{"formula": "Ca3ZrI4O15", "sg": "P4bm", "xc": "ML-r2SCAN + spin-orbit coupling", "magnitude of the conduction-band spin splitting [meV]": 10.2}
{"formula": "Zn3P2S8", "sg": "P-4n2", "xc": "ML-r2SCAN + spin-orbit coupling", "magnitude of the conduction-band spin splitting [meV]": 0.1}
{"formula": "Sn2H9N4O4PSe", "sg": "P-1", "xc": "ML-r2SCAN + spin-orbit coupling", "magnitude of the conduction-band spin splitting [meV]": 0.0}
{"formula": "Ba3CoV4O14", "sg": "P-1", "xc": "ML-r2SCAN + spin-orbit coupling", "magnitude of the conduction-band spin splitting [meV]": 0.0}
{"formula": "BaAlSbO5", "sg": "C2/c", "xc": "ML-r2SCAN + spin-orbit coupling", "magnitude of the conduction-band spin splitting [meV]": 0.0}
{"formula": "Sr4Sb6O19", "sg": "I23", "xc": "ML-r2SCAN + spin-orbit coupling", "magnitude of the conduction-band spin splitting [meV]": 0.0}
{"formula": "ordered Cs1.5Rb0.5NaAs", "sg": "P3m1", "xc": "ML-r2SCAN + spin-orbit coupling", "magnitude of the conduction-band spin splitting [meV]": 0.0}
{"formula": "Rb2LiSrBr5", "sg": "Cmc21", "xc": "ML-r2SCAN + spin-orbit coupling", "magnitude of the conduction-band spin splitting [meV]": 0.0}
{"formula": "Ca3Y2Sb4", "sg": "P21", "xc": "ML-r2SCAN + spin-orbit coupling", "magnitude of the conduction-band spin splitting [meV]": 0.1}
{"formula": "Na2TiZr6O15", "sg": "R-3", "xc": "ML-r2SCAN + spin-orbit coupling", "magnitude of the conduction-band spin splitting [meV]": 0.0}
{"formula": "ordered Hf0.25Zr0.75Ag4Se4", "sg": "P1", "xc": "ML-r2SCAN + spin-orbit coupling", "magnitude of the conduction-band spin splitting [meV]": 0.0}
{"formula": "LiBaTbTe3", "sg": "Cmcm", "xc": "ML-r2SCAN + spin-orbit coupling", "magnitude of the conduction-band spin splitting [meV]": 0.0}
{"formula": "La12OCl34", "sg": "P-1", "xc": "ML-r2SCAN + spin-orbit coupling", "magnitude of the conduction-band spin splitting [meV]": 0.0}
{"formula": "Ba2ScAlO5", "sg": "Imma", "xc": "ML-r2SCAN + spin-orbit coupling", "magnitude of the conduction-band spin splitting [meV]": 0.0}
{"formula": "AgAlICl3", "sg": "P21", "xc": "ML-r2SCAN + spin-orbit coupling", "magnitude of the conduction-band spin splitting [meV]": 0.0}
{"formula": "C13H6F5La", "sg": "Cc", "xc": "ML-r2SCAN + spin-orbit coupling", "magnitude of the conduction-band spin splitting [meV]": 0.0}